ML-r2SCAN+rVV10 with HSE06 band edges predicts that a film of Ge(111) (Fd-3m) on Ag3NbSe4(110) (P-43m) has a band offset VBM(Ge) − VBM(Ag3NbSe4) of 0.92 eV.
ML-r2SCAN+rVV10 with HSE06 band edges predicts that P-1 Fe3Al2Si3(001) on P-3m1 ZrS2(0001) has a band offset VBM(Fe3Al2Si3) − VBM(ZrS2) of 1.09 eV.
ML-r2SCAN+rVV10 with HSE06 band edges gives a film of RbAlF4(001) (P4/mbm) on MgH2(110) (P42/mnm) a band offset VBM(RbAlF4) − VBM(MgH2) of -0.27 eV.
ML-r2SCAN+rVV10 with HSE06 band edges gives a film of Ar(100) (Fm-3m) on HfO2(110) (Pca21), lattice match 2 a band offset VBM(Ar) − VBM(HfO2) of -4.33 eV.
ML-r2SCAN+rVV10 with HSE06 band edges predicts that a film of Mg2Ge(111) (Fm-3m) on SrNb2O6(010) (P21/c), lattice match 2 has a band offset VBM(Mg2Ge) − VBM(SrNb2O6) of 4.33 eV.
ML-r2SCAN+rVV10 with HSE06 band edges predicts that Fm-3m MgS(100) on R-3m RbLaSe2(10-14) has a band offset VBM(MgS) − VBM(RbLaSe2) of -0.47 eV.
ML-r2SCAN+rVV10 with HSE06 band edges gives a film of NaLuS2(10-14) (R-3m) on TlBr(100) (Pm-3m) a band offset VBM(NaLuS2) − VBM(TlBr) of -0.21 eV.
ML-r2SCAN+rVV10 with HSE06 band edges predicts that P-3m1 TiS2(0001) on Fm-3m MgO(100), fit 2 has a band offset VBM(TiS2) − VBM(MgO) of 0.78 eV.
ML-r2SCAN+rVV10 with HSE06 band edges gives a film of Al2O3(100) (C2/m) on Bi2O2Se(103) (I4/mmm) a band offset VBM(Al2O3) − VBM(Bi2O2Se) of -2.03 eV.
ML-r2SCAN+rVV10 with HSE06 band edges gives a film of CdS(11-20) (P63mc) on IrAs3(110) (Im-3) a band offset VBM(CdS) − VBM(IrAs3) of -2.04 eV.
ML-r2SCAN+rVV10 with HSE06 band edges gives Pa-3 MgTe2(110) on Fm-3m Xe(111) a band offset VBM(MgTe2) − VBM(Xe) of 2.91 eV.
ML-r2SCAN+rVV10 with HSE06 band edges predicts that a film of CuBS2(110) (I-42d) on LaAsTe(001) (Pnma) has a band offset VBM(CuBS2) − VBM(LaAsTe) of -1.36 eV.
ML-r2SCAN+rVV10 with HSE06 band edges predicts that a film of IrAs3(100) (Im-3) on KCuO2(010) (Cmcm) has a band offset VBM(IrAs3) − VBM(KCuO2) of 1.36 eV.
ML-r2SCAN+rVV10 with HSE06 band edges predicts that a film of Bi2Te2S(0001) (R-3m) on MgO(100) (Fm-3m) has a band offset VBM(Bi2Te2S) − VBM(MgO) of 1.12 eV.
ML-r2SCAN+rVV10 with HSE06 band edges predicts that a film of SrHfO3(010) (Pnma) on SrO(100) (Fm-3m) has a band offset VBM(SrHfO3) − VBM(SrO) of -0.10 eV.
ML-r2SCAN+rVV10 with HSE06 band edges predicts that Pmc21 ScAlN2(100) [wurtzite (11-20)] on F-43m BN(111)A has a band offset VBM(ScAlN2) − VBM(BN) of -0.17 eV.